Estimated by a model fitted to DFT

At the ML-predicted r2SCAN+rVV10 level, a Pm-3m NiAl (110)/Pm-3m TiRe (100) stack shows a W_sep of 4.17 J/m2.

At the ML-predicted r2SCAN+rVV10 level, a P63/mmc Co (0001)/P42/mnm SnO2 (100) stack (remark: this method failed a lab check: work of separation) shows a W_sep of 2.07 J/m2.

At the ML-predicted r2SCAN+rVV10 level, an I41/amd WB (001)/F-43m InSb (100) stack (remark: this method failed a lab check: work of separation) shows a W_sep of 1.57 J/m2.

According to ML-predicted r2SCAN+rVV10, a Pm-3m LaSn3 (100)/Pnma BaI2 (100) stack (remark: this method failed a lab check: work of separation) has a W_sep of 0.57 J/m2.

According to ML-predicted r2SCAN+rVV10, a Pbcn FeAl3Si2 (110)/F-43m SiC (110) stack (remark: this method failed a lab check: work of separation) has a W_sep of 2.8 J/m2.

At the ML-predicted r2SCAN+rVV10 level, a Cmcm FeAl6 (100)/C2/m BaBiO3 (010) stack (remark: this method failed a lab check: work of separation) shows a W_sep of 3.22 J/m2.

At the ML-predicted r2SCAN+rVV10 level, a Cmcm Hf3AlN (001)/Pm-3m ScRh3 (110) stack shows a W_sep of 4.79 J/m2.

According to ML-predicted r2SCAN+rVV10, Pmmn Ag3Sn(001) on I41md NbAs(001) has a W_sep of 2.91 J/m2.